Surrogate-model predictions

Task: estimate the estimated r²SCAN+rVV10 result for Fm-3m Rb2S(111) on Fm-3m HfO2(111).
Answer: work of separation per unit area 0.29 J/m2

Q: What does estimated r²SCAN+rVV10 give for a Pmmn CuTe (001)/Fm-3m Rh (111) stack?
A: The work of separation per unit area is 1.66 J/m2.

Task: estimate the estimated r²SCAN+rVV10 result for an I4/m Nb<sub>4</sub>N<sub>5</sub> (100)/Cmcm TiSi<sub>2</sub> (010) stack.
Answer: work of separation per unit area 3.1 J/m2

Q: What does estimated r²SCAN+rVV10 give for a C2/m TaSb<sub>2</sub> (10-1)/P6<sub>2</sub>22 NbGe<sub>2</sub> (10-10) stack?
A: The work of separation per unit area is 1.52 J/m2.

Task: estimate the estimated r²SCAN+rVV10 result for a P-42<sub>1</sub>c Pd<sub>4</sub>S (100)/Fm-3m Pt (110) stack.
Answer: work of separation per unit area 3.57 J/m2

Q: What does estimated r²SCAN+rVV10 give for a P6<sub>3</sub>/mmc Ta<sub>4</sub>AlC<sub>3</sub> (0001)/Ccce AuSn<sub>4</sub> (010) stack?
A: The work of separation per unit area is 2.99 J/m2.

Task: estimate the estimated r²SCAN+rVV10 result for a Pmn2<sub>1</sub> WTe<sub>2</sub> (001)/Fm-3m BaSe (100) stack (remark: this method failed a lab check: work of separation).
Answer: work of separation per unit area 0.35 J/m2

Q: What does estimated r²SCAN+rVV10 give for a Cmce Ga (001)/Ibam V<sub>6</sub>Si<sub>5</sub> (110) stack?
A: The work of separation per unit area is 2.44 J/m2.

Task: estimate the estimated r²SCAN+rVV10 result for a P6<sub>3</sub>/mmc Be (0001)/I-43d Y<sub>2</sub>C<sub>3</sub> (110) stack.
Answer: work of separation per unit area 2.37 J/m2

Task: estimate the estimated r²SCAN+rVV10 result for a P6<sub>3</sub>/mmc Ru (0001)/R-3c ScBO<sub>3</sub> (10-11) stack (remark: this method failed a lab check: work of separation).
Answer: work of separation per unit area 0.82 J/m2

Q: What does estimated r²SCAN+rVV10 give for a Fm-3m DyH<sub>2</sub> (111)/Pna2<sub>1</sub> CdP<sub>2</sub> (100) stack (remark: this method failed a lab check: work of separation)?
A: The work of separation per unit area is 1.09 J/m2.

Task: estimate the estimated r²SCAN+rVV10 result for a C2/c MgGeO<sub>3</sub> (110)/Immm LiC (011) stack.
Answer: work of separation per unit area 0.74 J/m2

Q: What does estimated r²SCAN+rVV10 give for Pt (111) on top of BiOCl (001) (remark: this method failed a lab check: a work of adhesion's change between two substrates)?
A: The interface separation energy is 0.47 J/m2.

Task: estimate the estimated r²SCAN+rVV10 result for an I4<sub>1</sub>/amd Sn (101)/I4<sub>1</sub>/amd ThCl<sub>4</sub> (101) stack (remark: this method failed a lab check: work of separation).
Answer: work of separation per unit area 0.22 J/m2

Task: estimate the estimated r²SCAN+rVV10 result for a R-3m MgB<sub>9</sub>N (0001)/Pnma GdGaO<sub>3</sub> (110) stack.
Answer: work of separation per unit area 2.09 J/m2

Q: What does estimated r²SCAN+rVV10 give for a P6/mmm YCu<sub>5</sub> (0001)/P6<sub>3</sub>/mmc Lu (10-10) stack?
A: The work of separation per unit area is 3.17 J/m2.

Task: estimate the estimated r²SCAN+rVV10 result for a P-3m1 SiTe<sub>2</sub> (0001)/Pm-3m Sc<sub>3</sub>InN (100) stack.
Answer: work of separation per unit area 2.71 J/m2

Task: estimate the estimated r²SCAN+rVV10 result for an I4/mmm Pt<sub>2</sub>Si (112)/Pnma NiGe (001) stack.
Answer: work of separation per unit area 2.79 J/m2

Q: What does estimated r²SCAN+rVV10 give for a P4<sub>2</sub>/mnm TaO<sub>2</sub> (101)/R-3 CaMgC<sub>2</sub>O<sub>6</sub> (10-11) stack (remark: this method failed a lab check: work of separation)?
A: The work of separation per unit area is 1.09 J/m2.

Task: estimate the estimated r²SCAN+rVV10 result for a Cmc2<sub>1</sub> Ge<sub>2</sub>ON<sub>2</sub> (100)/I-42d CuGaS<sub>2</sub> (101) stack.
Answer: work of separation per unit area 1.71 J/m2

Q: What does estimated r²SCAN+rVV10 give for P63/mmc Dy(0001) on Pmc21 AlInN2(010) [wurtzite (10-10)] (remark: this method failed a lab check: work of separation)?
A: The work of separation per unit area is 3.23 J/m2.

Q: What does estimated r²SCAN+rVV10 give for a Pm-3m TiRe (100)/Fm-3m BaSe (100) stack (remark: this method failed a lab check: work of separation)?
A: The work of separation per unit area is 1.46 J/m2.

Task: estimate the estimated r²SCAN+rVV10 result for an Im-3m Mo (111)/Fddd TiGe<sub>2</sub> (010) stack.
Answer: work of separation per unit area 3.97 J/m2

Q: What does estimated r²SCAN+rVV10 give for a P4<sub>2</sub>/mnm MoO<sub>2</sub> (100)/Fm-3m NaCl (100) stack (remark: this method failed a lab check: work of separation)?
A: The work of separation per unit area is 0.25 J/m2.

Q: What does estimated r²SCAN+rVV10 give for a Fd-3m ScNi<sub>2</sub> (100)/P6<sub>3</sub>/mmc Co (10-10) stack?
A: The work of separation per unit area is 3.86 J/m2.

Q: What does estimated r²SCAN+rVV10 give for W(110) on KCl(110) (rock salt structure) (remark: this method failed a lab check: a work of adhesion's change between two substrates)?
A: The interface separation energy is 0.58 J/m2.

Task: estimate the estimated r²SCAN+rVV10 result for Re(0001) on NiGe(011) (MnP structure) (remark: this method has passed no lab check, and failed one on pairs that react).
Answer: interface separation energy 2.94 J/m2

Task: estimate the estimated r²SCAN+rVV10 result for a P2/c InTaO<sub>4</sub> (010)/Fd-3m ZnAl<sub>2</sub>S<sub>4</sub> (100) stack.
Answer: work of separation per unit area 0.95 J/m2

Q: What does estimated r²SCAN+rVV10 give for Fm-3m TbAs(100) on Pnma PtSi(100)?
A: The work of separation per unit area is 1.7 J/m2.

Task: estimate the estimated r²SCAN+rVV10 result for a R-3m Bi<sub>2</sub>Te<sub>2</sub>Se (0001)/P-3m1 Er<sub>2</sub>O<sub>2</sub>Se (01-11) stack.
Answer: work of separation per unit area 0.29 J/m2

Q: What does estimated r²SCAN+rVV10 give for P63mc MgTe(10-10) on C2/m Sb2AsS2(20-1)?
A: The work of separation per unit area is 0.33 J/m2.

Q: What does estimated r²SCAN+rVV10 give for a Fm-3m K<sub>2</sub>O (111)/R-3c Ga<sub>2</sub>O<sub>3</sub> (0001) stack?
A: The work of separation per unit area is 0.99 J/m2.